Surrogate-model predictions for possibly hypothetical materials (not first-principles results):

When cubic Li4Ga3Si3O12Cl (#218) is calculated with ML-DFT (r2SCAN), the hole effective mass mp* is 23.4 m0.

When rhombohedral MgCd3Br8 (#166) is calculated with ML-r2SCAN+rVV10, the hole effective mass mp* is 2.01 m0.

We ran ML-r2SCAN+rVV10 on orthorhombic USnTe4 (#36) and found that its hole effective mass mp* is 1.69 m0.

We ran ML-DFT (r2SCAN) on ZnIr2Se4 (Fd-3m) and found that its hole effective mass mp* is 1.63 m0.

When monoclinic RhTi7Si8O28 (#5) is calculated with ML-r2SCAN+U, the hole effective mass mp* is 24.6 m0.

When cubic RhSbSe (#198) is calculated with ML-r2SCAN+rVV10, the hole effective mass mp* is 0.39 m0.

We ran ML-r2SCAN, averaged at 300 K, over all directions on tetragonal BeAl2C2 (#115) and found that its direction-averaged hole mass is 0.67 m0.

We ran ML-DFT (r2SCAN) on orthorhombic KF·H2O (#62) and found that its hole effective mass mp* is 15.2 m0.

We ran ML-r2SCAN+U on rhombohedral Cs2NaMo3O12 (#166) and found that its hole effective mass mp* is 6.5 m0.

When tetragonal Ba2MnO4 (#139) is calculated with ML-r2SCAN+U, the hole effective mass mp* is 1.84 m0.

When orthorhombic WOTe7F5 (#54) is calculated with ML-r2SCAN+rVV10, the hole effective mass mp* is 1.55 m0.

When Ag3ScF6 (R-3) is calculated with ML-r2SCAN+rVV10, averaged at 300 K, the direction-averaged hole mass is 14.1 m0.

When monoclinic PbNbO3F (#14) is calculated with ML-r2SCAN+rVV10, the hole effective mass mp* is 2.09 m0.

When orthorhombic CrAsSe3 (#62) is calculated with ML-r2SCAN+rVV10, the hole effective mass mp* is 1.02 m0.

When InTcCl3 (C2/c) is calculated with ML-r2SCAN+rVV10, the hole effective mass mp* is 2.93 m0.

We ran ML-DFT (r2SCAN) on cubic LiCd2(SeO3)2(OCs) (#205) and found that its hole effective mass mp* is 7.8 m0.

We ran ML-DFT (r2SCAN) on monoclinic Na2SnH2F8 (#12) and found that its hole effective mass mp* is 13.5 m0.

We ran ML-r2SCAN+U+rVV10 on monoclinic CoIBr (#9) and found that its hole effective mass mp* is 1.95 m0.

When triclinic Mg4TiN4 (#2) is calculated with ML-r2SCAN, averaged at 300 K, over all directions, the direction-averaged hole mass is 2.55 m0.

We ran ML-DFT (r2SCAN) on trigonal CaIn2C2 (#164) and found that its hole effective mass mp* is 0.50 m0.

When Hf2FePdTe2 (Pna21) is calculated with ML-DFT (r2SCAN), the hole effective mass mp* is 1.50 m0.

When BiCrSbO6 (P42nm) is calculated with ML-r2SCAN+U, the hole effective mass mp* is 2.77 m0.

When Zn4Cr9Os3O22F14 (P21) is calculated with ML-r2SCAN+rVV10, the hole effective mass mp* is 8.4 m0.

When Rb2H24C12S5 (P-1) is calculated with ML-r2SCAN+rVV10, the hole effective mass mp* is 9.8 m0.

We ran ML-r2SCAN+rVV10 on elpasolite Cs2LiYBr6 and found that its hole effective mass mp* is 1.54 m0.

We ran ML-DFT (r2SCAN) on orthorhombic Ba3ScInSb4 (#31) and found that its hole effective mass mp* is 0.63 m0.

We ran ML-DFT (r2SCAN) on triclinic KSbClF3 (#1) and found that its hole effective mass mp* is 5.6 m0.

We ran ML-r2SCAN+rVV10 on orthorhombic Cs2Cu2HfTe4 (#21) and found that its hole effective mass mp* is 0.88 m0.

We ran ML-r2SCAN+rVV10 on NH4Zn(NH3)PO4 (P21/c) and found that its hole effective mass mp* is 9.4 m0.

When triclinic Ba2As2TeO9 (#2) is calculated with ML-DFT (r2SCAN), the hole effective mass mp* is 6.6 m0.

We ran ML-DFT (r2SCAN) on LaRhNbO6 (P312) and found that its hole effective mass mp* is 4.8 m0.

We ran ML-r2SCAN+rVV10 on rhombohedral CeAgTeS (#166) and found that its hole effective mass mp* is 9.1 m0.